At the ML-r2SCAN meta-GGA level, CaAgAsO₄ (space group Pnma) shows a hole eff. mass of 3.5 mₑ.
At the ML-HSE06 hybrid DFT level, amorphous Mg51Sb49 oxide (remark: a learned potential made the glass) shows an estimated E_g including tail states of 3.95 eV.
At the ML-RPBE level, ordered YbSb₃Te₄.₅Se₁.₅ (1-10) (space group P-1) shows an energy of adsorption of CH₃ (GGA-RPBE) of 0.93 eV.
According to ML-HSE06 hybrid DFT, a vacancy on the Ba sublattice in BaMnO₃ (space group R3c) (remark: further charges may be stable) has an ε(0/-1) − E_v of 0.60 eV.
According to ML-r²SCAN+rVV10, HfMg₄Sn₂As₂O₇ (space group P2₁) has an electron effective mass of 0.36 mₑ.
At the ML-r2SCAN meta-GGA level, Mn₆CoNi (space group P4/mmm) shows a bulk elastic modulus of 114 GPa.
At the ML-r2SCAN meta-GGA level, ScLu₂Si₆ (116) (space group I4₁/amd) shows a γ_surf of 1.10 J/m^2.
According to ML-r2SCAN meta-GGA, Ni₀.₇₁Y₀.₂Si₀.₀₉ metallic glass (remark: a learned potential made the glass) has a ρ of 7.33 g/cm³.
At the ML model of the study of adsorption in HSE06 (starting from r²SCAN's structures) level, Zn₂TiWN₄ (01-11) (space group R3m) shows an E_ads(H) from HSE06 of -1.06 eV.
At the ML-r2SCAN meta-GGA level, Be2AlP5 (space group I-4) shows an ε_s of 9.5.
At the ML-r2SCAN meta-GGA level, ScGa2N3 (space group R-3) shows an ion-clamped dielectric constant of 6.07.
According to ML-r2SCAN meta-GGA, C₆H₄Hg₂N₂TeCl₆ (space group C2/c) has a r2SCAN high-frequency relative permittivity of 3.70.
At the ML model of a calculation of effective masses (r²SCAN on HSE06's structure, without spin-orbit coupling) level, K₂Sr₈Te₉ (space group P2/m) shows an average hole effective mass of 0.76 mₑ.
At the ML-r2SCAN meta-GGA level, Mn₉Ga₃Sb₁₅P₈Ru₉ (001) (space group Pc) shows an E_vac − E_F of 4.62 eV.
According to ML-r2SCAN meta-GGA, ThIn₄Sn₅ (010) (space group Cmmm) has an E_vac − E_F of 4.04 eV.
According to ML-r²SCAN+rVV10, a PtTe(0001)/Ba₂HfS₄(001) junction (remark: this method failed a lab check) has an ideal work of separation of 0.42 J/m^2.
According to an ML model of the study of a defect (r²SCAN, against HSE06's band edges), interstitial Ag in Ba₂Ta₂O₇ (space group Cmcm) (remark: further charges may be stable) has a defect formation energy (DFE) with E_F at the center of the band gap, under defect-favoring growth conditions of 1.02 eV.
At the ML model of a learned potential level, a-Sb₀.₅₇Te₀.₂₆Ge₀.₁₁Se₀.₀₆ shows a ρ of 5.92 g/cm³.
At the ML-r²SCAN+rVV10 level, Mo₅O₁₄Cl₂ (010) (space group Cm) shows a VBM depth below vacuum of 8.19 eV.
At the ML-r²SCAN+rVV10 level, Al₃Sc(111) on B-terminated YB₂(0001) (remark: this method failed a lab check) shows an ideal work of separation of 4.26 J/m^2.
According to ML-r²SCAN+rVV10 with HSE06 band edges, NbTe₂(10-1) on a Sr₃Ti₂O₇(001) substrate (remark: this method failed a lab check) has an electron barrier height of 2.63 eV.
At the ML-r²SCAN with hybrid band edges level, an InGaAs₂ channel with an a-CaO dielectric (remark: a learned potential made the glass; this method failed a lab check) shows a conduction band offset (CBO, barrier for electrons) of 2.14 eV.
At the ML-r2SCAN meta-GGA level, a-Se₀.₃₇Ge₀.₃₅S₀.₂Sb₀.₀₈ (remark: a learned potential made the glass) shows an ε(0) of 14.9.
At the ML-r²SCAN+rVV10 with HSE06 band edges level, Ta(110) on SnO2-ended BaSnO3(001) (cubic perovskite structure) shows an electron barrier height of -0.65 eV.
At the ML-r2SCAN meta-GGA level, MgPt₂In (001) (space group P4/mmm) shows an E_vac − E_F of 3.85 eV.
At the ML model of the study of adsorption in HSE06+D4 (starting from r²SCAN's structures) level, Ni₄Si₃As (10-2) (space group Pm) shows an energy change on hydrogen adsorption using the HSE06 hybrid functional with Grimme's D4 dispersion of -0.74 eV.
According to ML-r2SCAN meta-GGA, TePt₃ (100) (space group Cm) has a γ_surf of 0.49 J/m^2.
According to ML-r²SCAN+rVV10, the (102) surface of SrSnAs (space group P4/nmm) has an E_vac − E_F of 3.62 eV.
At the ML-r2SCAN meta-GGA level, ZnGa (10-1) (space group C2/m) shows a γ_surf of 0.56 J/m^2.
At the ML-HSE06 hybrid DFT level, MgWOsZn (space group F-43m) shows an estimated E_gap of 0.04 eV.
According to ML-r²SCAN with HSE06 band edges, a vacancy on the Ti sublattice in RaTiN₂ (space group I-42d) (in the growth that favours it most) (remark: further charges may be stable) has a ΔH_f (E_F = E_VBM + E_g/2) of 4.54 eV.
According to ML-r2SCAN meta-GGA, CsRhS₂ (space group R-3m) has an estimated E_gap of 1.23 eV.